Rb$_{3}$In$_{3}$Te$_{7}$MoS (I-4m2)
functional: ML-HSE06+D3
magnetic moment: 0.000 μB/atom

Ga<sub>4</sub>O<sub>10</sub>Ta<sub>2</sub>Zn<sub>5</sub> (No. 139)
functional: ML-r2SCAN
magnetic moment: 0.000 μB/atom

Ga<sub>2</sub>Mg<sub>5</sub>Zn<sub>3</sub> (No. 65)
functional: ML-r2SCAN
magnetic moment: 0.000 μB/atom

La<sub>2</sub>C<sub>2</sub>H (No. 12)
functional: ML-r2SCAN
magnetic moment: 0.001 μB/atom

InIr<sub>8</sub> (No. 139)
functional: ML-r2SCAN
magnetic moment: 0.001 μB/atom

B<sub>2</sub>CaO<sub>6</sub>Ti (No. 148)
functional: ML-r²SCAN+U
magnetic moment: 0.000 μB/atom

Rb2SiBr6 (R-3)
functional: ML-HSE06+D3
magnetic moment: 0.000 μB/atom

SrCaAu2 (Pmma)
functional: ML-r2SCAN
magnetic moment: 0.000 μB/atom

MgNTi<sub>3</sub> (No. 189)
functional: ML-r2SCAN
magnetic moment: 0.001 μB/atom

Ge<sub>6</sub>Ta<sub>2</sub>W (No. 21)
functional: ML-PBEsol
magnetic moment: 0.000 μB/atom

AuMg<sub>6</sub>Ni<sub>5</sub> (No. 65)
functional: ML-r2SCAN
magnetic moment: 0.001 μB/atom

CrO<sub>25</sub>Si<sub>11</sub> (No. 5)
functional: ML-r2SCAN
magnetic moment: 0.004 μB/atom